# Neural-network predictions for possibly hypothetical materials (not simulated directly)

| crystal | space group | system | functional | remark | trap level E_t − E_v (0/-) [eV] |
|---|---|---|---|---|---|
| BN | P6₃mc, hexagonal | Cu(N) | ML-r²SCAN with HSE06 band edges | further charges may be stable | 3.41 |
| Cu₂HgSiS₃O | Cm, monoclinic | Al(Si) | ML-HSE06 | further charges may be stable | 0.08 |
| Cu₂WSe₄ | Pnnm, orthorhombic | V(Se) | ML-HSE06 | further charges may be stable | 1.60 |
| MgIn₄P₄Se | R3m, rhombohedral | P(Se) | ML-DD-RSH-CAM | further charges may be stable | 0.09 |
| SrSi₆ON₈ | Imm2, orthorhombic | N(O) | ML-r²SCAN with HSE06 band edges | further charges may be stable | 1.54 |
| Mg2SnGeP4 | I-4 | S on P's site | ML-HSE06 | further charges may be stable | 1.63 |
| Cs7NaTh2Mo8O32 | C2/c | Mo on Th's site | ML-r²SCAN with HSE06 band edges | further charges may be stable | 4.10 |
| Dy₃Ag₃Bi₄ | I4̄3d, cubic | Sr(Ag) | ML-r²SCAN with HSE06 band edges | further charges may be stable; 4f levels left out | 0.75 |
| Cu₂InGaS₄ | I4̄, tetragonal | Zn(In) | ML-DD-RSH-CAM | further charges may be stable | 0.59 |
| Rb₄CaNp₃O₁₂ | Im3̄m, cubic | V(Ca) | ML-r²SCAN with HSE06 band edges | further charges may be stable | 0.87 |
| Mg₂SnS₄ | Pnma, orthorhombic | Sb(Sn) | ML-DD-RSH-CAM | further charges may be stable | 2.75 |
| CdBeSe2 | Pna21 | Li on Cd's site | ML-HSE06 | further charges may be stable | 0.19 |
| Ra₂Mg₈Te₄SeSO₄ | Pc, monoclinic | V(Se) | ML-DD-RSH-CAM | further charges may be stable | 3.58 |
| benitoite-type BaSi₄O₉ | - | N(O) | ML-r²SCAN with HSE06 band edges | further charges may be stable | 2.16 |
| LiTaS₃ | Cmcm, orthorhombic | V(Li) | ML-r²SCAN with HSE06 band edges | further charges may be stable | 0.03 |
| Hf7ZrO16 | P-1 | Nb on Hf's site | ML-r²SCAN with HSE06 band edges | further charges may be stable | 4.24 |
| MgSe | Fm3̄m, cubic | Cu(Mg) | ML-HSE06 | further charges may be stable | 1.07 |
| CsNiCl3-type CsCdBr₃ | - | Cu(Cd) | ML-r²SCAN+rVV10 with HSE06 band edges | further charges may be stable | 1.97 |
| MgZnCo₄S₈ | F4̄3m, cubic | Mg(S) | ML-r²SCAN+rVV10 with HSE06 band edges | further charges may be stable | 1.81 |
| YSbSe₃ | P2₁/m, monoclinic | Ga(Y) | ML-DD-RSH-CAM | further charges may be stable | 1.07 |
| orthorhombic Ca₂Sn | - | Li(Ca) | ML-HSE06 | further charges may be stable | 0.00 |
| GeSiN2 | P3m1 | Al on Si's site | ML-r²SCAN with HSE06 band edges | further charges may be stable | 0.33 |
| Be₅Zn₇AsP₇ | P4̄m2, tetragonal | V(P) | ML-DD-RSH-CAM | further charges may be stable | 0.99 |
| Sr3Sc2O6 | I4/mmm | Mg on Sc's site | ML-r²SCAN with HSE06 band edges | further charges may be stable | 0.70 |